Machine-learning estimates, not calculations

α-quartz SiO2 (P3221), nearest-neighbor pair of a N_i interstitial and an extra, interstitial hydrogen atom
functional: ML-HSE06
remark: shallow levels aren't counted
thermodynamic 0/-2 level above the valence band: 7.14 eV

HfZrO4 (Pc), Mg substituting for Zr beside F at an O site, an ordered alloy
functional: estimated HSE06
binding energy evaluated at mid-gap: 0.83 eV

diamond, one Ga atom in place of a host C atom immediately neighbouring Al at a site normally held by C
functional: estimated HSE06
binding energy (positive if they attract) (Al_C(0) + Ga_C(0) → Al_C–Ga_C(0)): 2.89 eV

polar orthorhombic HfO2, B atom at an interstitial site, q = +1
functional: ML-predicted r2SCAN
hopping barrier for long-range diffusion: 1.32 eV

Al2O3 (R-3c), I migration by the interstitial mechanism, corundum, charge +1
functional: ML-predicted HSE06
activation energy for migration: 1.63 eV

4H-SiC, complex of Ti substituting for Si and Ti occupying one Si site at nearest-neighbour separation
functional: estimated HSE06
pair binding energy at total charge 0: 0.11 eV

monoclinic ZrO2 (P21/c), Y_Zr-Zn_Zr complex
functional: ML-predicted HSE06
remark: shallow levels aren't counted
thermodynamic charge transition level (+1/0) from the valence band: 0.47 eV

Si (Fd-3m), Pd_Si bound to a nearest-neighbour Si vacancy [-2], diamond-cubic
functional: surrogate r2SCAN
migration enthalpy: 1.44 eV

c-boron nitride, complex formed by interstitial vanadium and interstitial vanadium
functional: ML-predicted HSE06
binding energy of the complex (vanadium<sub>i</sub><sup>0</sup> + vanadium<sub>i</sub><sup>0</sup> ⇌ (vanadium<sub>i</sub>–vanadium<sub>i</sub>)<sup>0</sup>, energy released on pairing): 2.95 eV

crystalline InGaZnO4, with Ga and Zn ordered in rows, first-neighbour pair formed by one Sr atom in place of a host Zn atom and O at an interstitial site
functional: surrogate HSE06
remark: shallow levels aren't counted
E(0/-2) − E_VBM: 2.52 eV

wurtzite GaN (P63mc), Zr_Ga-Be_i complex
functional: estimated HSE06
binding energy (positive if they attract) (between neutral defects): -0.08 eV

ZB InP, nearest-neighbour pair of the Cu interstitial and the H_i defect
functional: ML-HSE06
remark: shallow levels aren't counted
transition level above valence band (+2/0): 0.8 eV